Compound, Symmetry, System, Theory, Remark, Result
Zr7TiSi7Ge, P4/mmm, -, ML-r2SCAN, -, compression modulus 138 GPa
Nb6Mo3IrSb2, P4_2/mmc, -, ML-r2SCAN, -, shear modulus G 93 GPa
"a-ZrO2 with an Au3Si overlayer, with 7 interfacial O atoms per nm²", -, -, ML-r2SCAN, a learned potential made the glass; this method failed a lab check, eWF 5.07 eV
CuWO4, P2/c, "Cu/W site exchange, charge: 0", ML-r2SCAN, -, E_f (close antisite pair) 3.32 eV
BaMgMnS3, Cmcm, -, ML-r2SCAN, -, shear modulus G 26.7 GPa
AgP15, P-1, S-on-P substitution, ML-HSE06, further charges may be stable, (0/-1) acceptor level above the valence band 1.33 eV
LaScO3(010) with a Pb(111) overlayer, -, -, ML-r2SCAN+rVV10, this method failed a lab check, ideal work of separation (W_sep) 1.01 J/m²
ZrTa2FeCu3Se8, P42/nnm, -, ML-r2SCAN, -, compression modulus 48.9 GPa
"trigonal CaO2H2(0001) on a trigonal AgScSe2(10-12) substrate, lattice match 4", -, -, ML-r2SCAN+rVV10 with HSE06 band edges, -, VBM of CaO2H2 relative to AgScSe2 -2.73 eV
K5Fe8S10, I4/m, -, ML-r2SCAN+rVV10, without LO-TO splitting, highest phonon wavenumber at q = 0 (without LO–TO splitting) 371 1/cm
BaF2, Fm-3m, Sr-on-Ba substitution, ML-r2SCAN with HSE06 band edges, further charges may be stable, (+1/0) donor level above the valence band 2.02 eV
TlZn2BSb2O10, P1, -, ML-HSE06, -, estimated electronic band gap 2.64 eV
Ta2W3N6, P6_3/mcm, -, ML-r2SCAN, -, average linear thermal expansion coefficient at room temperature 4.5 ppm/K
(100) NaMgSb surface, F-43m, -, ML-r2SCAN, -, E_surf 0.56 J/m²
amorphous Si44Pd42La14 oxide, -, -, ML-r2SCAN, a learned potential made the glass, static dielectric constant 10.5
amorphous Hf37Ge36Si27 oxynitride with 14% N, -, -, ML-r2SCAN+rVV10, a learned potential made the glass, modulus of elasticity 99 GPa